Approximate values from a learned model for known or invented materials (not calculations).

Compound & Space group & Functional & Bulk modulus (K) [GPa] \\
\hline
YSn2GeP & #107 & ML-r²SCAN & 64 \\